The following values are all machine-learning estimates of the named functional's results, rather than calculations or measurements. Some random noise has been added.

The estimated HSE06 prediction for the binding energy (separated minus paired, all defects neutral) of the As-on-Zn substitution adjacent to the C-on-O substitution in wurtzite ZnO is 4.3 eV.
[estimated HSE06] The pair binding strength (energy by which the neutral pair lies below its separate neutral constituents) for the 1NN complex of the Sc adatom with Au occupying one Te site in monolayer MoTe2 is 1.5 eV.
For the Se-on-O substitution in the first coordination shell of the S interstitial in zircon, ZrSiO4, the estimated HSE06 neutral-state binding energy is 1.2 eV.
Going by estimated HSE06, the neutral binding energy (referenced to the two isolated neutral defects, positive if pairing is favoured) for Ca on the Sr sublattice directly beside Zn at an interstitial site in tetragonal SrTiO3 should be 1.5 eV.
We consider an interstitial Pd atom in the first coordination shell of Zn at a site normally held by Sc in Sc2O3, for which the estimated HSE06 binding energy (cost of moving the two defects far apart, all species neutral) is about 4.91 eV.
